These calculated values have been blurred a little, so none is exact

approximate HSE06 predicts that the C_N-Ca_Ga pair in α-GaN has a binding energy associated with C_N(0) + Ca_Ga(-1) → C_N–Ca_Ga(-1) of 0.96 eV. approximate HSE06 gives a nearest-neighbor pair of titanium on the hafnium site and scandium at a hafnium site in monoclinic HfO2 a 0/-1 level below the conduction band minimum of 5.43 eV. approximate HSE06 gives a complex of a V_Se vacancy and a missing W atom in 2H-WSe2 in P63/mmc (remark: a lower state of v_Se–v_W(-1) may be missing) a binding energy (positive if they attract) (v_Se(0) + v_W(-1) → v_Se–v_W(-1)) of 2.32 eV. approximate HSE06 predicts that C occupying one O site directly beside the P-on-Si substitution in α-quartz SiO2 (remark: C_O–P_Si(-1) is lower with its parts further apart) has a defect-pair binding energy for C_O(-2) + P_Si(+1) → C_O–P_Si(-1) of 3.22 eV. approximate HSE06 gives a complex of Si on the B sublattice and a vacancy left by a missing N atom at nearest-neighbour separation in h-BN in P63/mmc a reaction energy gain for Si_B(-1) + v_N(0) → Si_B–v_N(-1) of 4.23 eV. approximate HSE06 gives a nearest-neighbor pair of S in place of one As atom and a N atom occupying an As site in zinc-blende GaAs (remark: the host may rearrange around N_As–S_As(-1)) a ε(+1/-1) referenced to the valence band edge of 1.49 eV. approximate HSE06 predicts that Ga at a site normally held by Al directly beside the Si-on-Al substitution in theta-Al2O3 has a binding energy (positive if they attract) (between neutral defects) of -0.13 eV. approximate HSE06 predicts that a complex of nitrogen in place of one oxygen atom and silicon at a scandium site in cubic Sc2O3 in Ia-3 has a thermodynamic charge transition level (+4/+3) from the valence band of 1.01 eV. approximate HSE06 gives a nearest-neighbor pair of yttrium in place of one tin atom and yttrium on the tin site in litharge-type SnO a (+2/0) level measured from the valence band maximum of 0.12 eV. approximate HSE06 predicts that a nearest-neighbor pair of an antimony vacancy and a Si_Sb substitution in GaSb-I (remark: Si_Sb–v_Sb can rearrange into a lower defect; v_Sb can rearrange into a lower defect) has a binding energy of the +2 complex of 0.5 eV. approximate HSE06 gives the 1NN complex of substitutional C on the O site with Mg at a site normally held by Zr in monoclinic ZrO2 a transition level above valence band (+2/0) of 3.5 eV. approximate r2SCAN gives Zr_Ti bound to a nearest-neighbour Ti vacancy in rock-salt TiN a long-range migration barrier (in all three dimensions) of 4.21 eV.